Surrogate-model predictions

Calculations on a single Na atom replacing Si immediately neighbouring N at a site normally held by C in 3C-SiC with ML-HSE06 yield a binding energy (positive if they attract) (N_C(+1) + Na_Si(-1) → N_C–Na_Si(0)) of 1.88 eV.

With ML-estimated r2SCAN, we obtain for Y_i in the +3 charge state in bixbyite In2O3 an activation energy for migration of 1.55 eV.

Calculations on Sr on Ga's site next to interstitial Na in wurtzite GaN with surrogate HSE06 (remark: shallow levels aren't counted) yield a ε(+1/0) above the valence band maximum of 0.33 eV.

With surrogate r2SCAN, we obtain for vacancy-mediated C_Zr (V_Zr partner) in charge state -4 in ZrO2 (monoclinic) a long-range migration barrier of 3.92 eV.

Calculations on a K_i interstitial beside Se at an As site in cubic BAs with surrogate HSE06 yield a complex binding energy with E_F at mid-gap of -0.48 eV.

Calculations on a complex of a Re_Zr substitution and a Sr atom occupying a Zr site in Hf0.5Zr0.5O2 in hafnia's polar orthorhombic form, with Hf and Zr in alternate (001) planes with ML-predicted HSE06 yield a stabilization energy of the pair in Re_Zr(-2) + Sr_Zr(-2) → Re_Zr–Sr_Zr(-4) of -0.37 eV.

With ML-estimated HSE06, we obtain for a Mg_La substitution next to the oxygen vacancy in hexagonal La2O3 (remark: shallow levels aren't counted) a -1/-3 ionization level above the VBM of 5.15 eV.

With surrogate r2SCAN, we obtain for Se_Te + V_Te complex [0] in ZnTe (space group F-43m) (zinc-blende) a kinetic barrier to long-range diffusion of 2.06 eV.

With surrogate HSE06, we obtain for interstitial C next to interstitial K in SiGe, ordered as zinc blende (the real alloy is random) a neutral complex dissociation energy of 1.13 eV.

Calculations on a Sr_Sn substitution paired with interstitial Fe in rutile SnO2 with ML-estimated HSE06 (remark: shallow levels aren't counted) yield a +2/+1 thermodynamic level (from VBM) of 0.26 eV.

With surrogate DFT (r2SCAN), we obtain for vanadium migration by the interstitial mechanism in CaF2 (space group Fm-3m) (fluorite-type, charge +2) a migration barrier of 2.25 eV.

Calculations on a La atom occupying a Sr site paired with interstitial Cu in antiferrodistortive SrTiO3 with ML-predicted HSE06 yield a binding energy (positive if they attract) (between neutral defects) of -0.11 eV.

Calculations on the 1NN complex of substitutional Ca on the Ga site with a single Ga vacancy in β-Ga2O3 (space group C2/m) with ML-predicted HSE06 (remark: shallow levels aren't counted) yield a position of the -2/-3 level above the VBM of 2.28 eV.

With ML-HSE06, we obtain for the C interstitial directly beside one Ba atom in place of a host Hf atom in monoclinic HfO2 a binding energy for Ba_Hf(-2) + C_i(+4) → Ba_Hf–C_i(+2) of 2.84 eV.

With surrogate HSE06, we obtain for a single S atom replacing O next to the C_O substitutional defect in α-Al2O3 a binding energy (Fermi level at the valence band's top) of -2.82 eV.

Calculations on the N_Ge-Li_i complex in germanium with surrogate HSE06 yield a binding energy (positive if they attract) (between neutral defects) of 1.35 eV.

With ML-estimated HSE06, we obtain for the Mn_Al-H_i pair in wurtzite AlN (remark: shallow levels aren't counted) a +1/0 level relative to the VBM of 1.53 eV.

Calculations on Nb on Sn's site next to interstitial Cr in litharge-type SnO with ML-estimated HSE06 yield a binding energy (positive if they attract) (Nb_Sn(+1) + Cr_i(0) → Nb_Sn–Cr_i(+1)) of 0.3 eV.

Calculations on As on Si's site next to interstitial K in silicon with surrogate HSE06 yield a binding energy, neutral complex from neutral partners of 0.07 eV.

Calculations on Al on Sc's site next to interstitial Na in bixbyite Sc2O3 with ML-estimated HSE06 yield a binding energy of the complex formed via Al_Sc(+1) + Na_i(+1) → Al_Sc–Na_i(+2) of 0.23 eV.

Calculations on a K interstitial next to interstitial Mn in rock-salt MgO with ML-HSE06 (remark: shallow levels aren't counted) yield a +2/+1 level relative to the VBM of 4.2 eV.

Calculations on Au on C's site next to Be on C's site in diamond (C) with ML-estimated HSE06 yield a binding energy (attraction positive) for Au_C(-1) + Be_C(-2) → Au_C–Be_C(-3) of 0.35 eV.

With ML-estimated HSE06, we obtain for W_Ga + V_Ga complex in the 0 charge state in GaP (space group F-43m) (zinc-blende) a rate-limiting migration barrier of 2.4 eV.

With ML-estimated HSE06, we obtain for Y on the Si site beside C replacing an O atom in zircon (ZrSiO4) (remark: shallow levels aren't counted) a ε(-1/-2) − E_V of 4.46 eV.

With estimated HSE06, we obtain for the nearest-neighbour configuration of substitutional Fe on the In site and Co at an interstitial site in InGaZnO4 (space group P2/m) (an ordered alloy) a pair binding energy for a Fermi level at the conduction band's bottom of 0.84 eV.

With ML-HSE06, we obtain for a complex of a single Sn atom replacing Ge and one N atom in an interstitial position at nearest-neighbour separation in rutile GeO2 an energy released by the reaction Sn_Ge(0) + N_i(+2) → Sn_Ge–N_i(+2) of 0.01 eV.

With estimated HSE06, we obtain for interstitial As with charge +5 in Y2O3 (bixbyite) a long-range migration barrier of 2.22 eV.

Calculations on the N_O-Ta_Si complex in HfSiO4 (space group I41/amd) with ML-predicted HSE06 (remark: shallow levels aren't counted) yield a transition level above valence band (+2/+1) of 1.19 eV.

With estimated r2SCAN, we obtain for interstitially diffusing Hf with charge +4 in zinc-blende GaSb a migration enthalpy of 1.68 eV.

Calculations on the 1NN complex of the O-on-S substitution with the Ga_W substitutional defect in 2H-WS2 with estimated HSE06 yield a binding energy (positive if they attract) (Ga_W(-1) + O_S(0) → Ga_W–O_S(-1)) of 0.26 eV.

With surrogate HSE06, we obtain for an extra, interstitial C atom beside Ga in place of one As atom in zinc-blende GaAs (remark: shallow levels aren't counted) a 0/-1 level relative to the VBM of 0.98 eV.

With ML-predicted HSE06, we obtain for Ga on B's site next to a vacancy of B in c-BN (remark: shallow levels aren't counted) a transition level below conduction band (-1/-2) of 2.87 eV.